This document contains no calculations or measurements, only machine-learned estimates of what each named method would give. Some random noise has been added.

For the N-on-Mo substitution and substitutional Al on the Te site on neighbouring sites in monolayer MoTe2, the neutral-pair binding energy at the surrogate HSE06 level of theory is about 2.3 eV.
Density functional theory with surrogate r2SCAN puts the interfacial segregation energy for Tm on SiGe(110) with B on the Si sublattice at the interface (remark: an idealized interface) at -0.6 eV.
With the surrogate HSE06 functional, the pair stabilization energy (energy saved by combining two neutral defects into a neutral complex) for one Mg atom in place of a host Si atom and a single Bi atom replacing Si in adjacent positions in the SiGe, ordered as zinc blende (the real alloy is random) lattice works out to about 1.1 eV.
According to surrogate r2SCAN+rVV10, the relaxed separation work (lower of the values for leaving the impurity on the film or on the substrate) for Ag(001) on Ta2B(101) (CuAl2 structure) with O at an areal density of 9.2 nm^-2 trapped beneath the film (remark: this method has passed no lab check, and failed one on pairs that react) equals 1.0 J/m².
